However they are worded, all statements below give machine-learned estimates of the named method's results, not calculations or measurements. Some random noise has been added.

Within surrogate r2SCAN, the segregation energy (energy change on moving the dopant from inside the semiconductor to its most stable interface site) for one Mo atom in an interstitial position at the interface between Ta2C and Si(001) (remark: an idealized interface) comes to about -3.6 eV.
With the surrogate r2SCAN functional, the minimum segregation energy (interface minus semiconductor interior, at the most favourable site) for the ReSi/Si(111) interface with Sn substituting for Si (remark: an idealized interface) works out to -0.33 eV.
Estimated bulk-to-interface segregation energy for a single B atom replacing Ge placed at the YGe (CrB type)-on-Ge(001) interface (remark: an idealized interface) (surrogate r2SCAN): about -1.42 eV.
Here the best-site segregation energy (interface minus semiconductor interior) for the C_Si substitutional defect at the interface of ScPd3 on Si(001) (remark: an idealized interface) is given by surrogate r2SCAN as about 0.0 eV.
Turning to P on the Si sublattice at the interface of YGa6 on Si(001) (remark: an idealized interface), the surrogate r2SCAN bulk-to-interface segregation energy amounts to about -1.18 eV.
Density functional theory with surrogate r2SCAN puts the best-site segregation energy for the Zn-on-Si substitution at the junction of Nb2Se and Si(001) (remark: an idealized interface) at -2.5 eV.
Property: best-site segregation energy; system: the Mo/SiGe(001) interface with a single Sn atom replacing Si (remark: an idealized interface); surrogate r2SCAN value: -0.19 eV.
